formula	symmetry	case	method	remark	result
HoHg(110) (Pm-3m)/AlN(10-10) (P6<sub>3</sub>mc) junction	-	-	ML-r2SCAN+rVV10	this method failed a lab check	ideal work of separation 2.20 J/m2
Ti8TaNb2	C2/m	Ti and Ta on each other's sites, charge: 0	ML-r2SCAN	-	defect formation energy E<sub>form</sub> of a closely spaced antisite pair -0.12 eV
double perovskite UMgSr₂O₆	-	Hf incorporated on the U sublattice	ML-r2SCAN with HSE06 band edges	further charges may be stable	charge-state transition level (0/-) referenced to the VBM 1.09 eV
Zn4Se3S	P-43m	Li on Zn's site, in the growth that favours it most	ML-r2SCAN with HSE06 band edges	further charges may be stable	E<sub>form</sub> (E<sub>F</sub> at midgap) -0.07 eV
trigonal Zr<sub>2</sub>PON	P-3m1	-	ML-HSE06	-	estimated VBM–CBM gap 0.24 eV
Mo(110) in contact with orthorhombic perovskite-structured LaInO<sub>3</sub>(100)	-	-	ML-r2SCAN+rVV10	this method failed a lab check	ideal work of separation 2.73 J/m2
amorphous La<sub>2</sub>O<sub>3</sub>/BaO-doped Al<sub>2</sub>O<sub>3</sub> (13.6 mol% La<sub>2</sub>O<sub>3</sub> and 5.8 mol% BaO)	-	-	ML-r2SCAN+rVV10	a learned potential made the glass	formation energy -3.32 eV per atom
Ga<sub>0.625</sub>Al<sub>0.375</sub>As/GaP<sub>0.125</sub>As<sub>0.875</sub> heterojunction on a (001) GaAs substrate	-	-	ML-HSE06 with spin–orbit coupling	this method failed a lab check	conduction band lineup (GaAs<sub>0.875</sub>P<sub>0.125</sub> measured from Al<sub>0.375</sub>Ga<sub>0.625</sub>As) -0.23 eV
monoclinic SrMgB<sub>2</sub>O<sub>5</sub>	P2<sub>1</sub>/c	nitrogen atom occupying an oxygen lattice site	ML-HSE06	further charges may be stable	charge-state transition level (0/-) referenced to the VBM 2.44 eV
cubic YTc<sub>2</sub>Sb	Fm-3m	-	ML-r2SCAN+rVV10	-	estimated VBM–CBM gap 0.00 eV
Au₂CuMg	P4mm, No. 99	-	ML-r2SCAN	-	estimated VBM–CBM gap 0.00 eV
triclinic BaCa<sub>2</sub>Si<sub>3</sub>O<sub>9</sub>	P-1	phosphorus atom occupying a silicon lattice site, growth conditions most conducive to defect formation	ML-r2SCAN with HSE06 band edges	further charges may be stable	E<sub>form</sub> (E<sub>F</sub> at midgap) 0.29 eV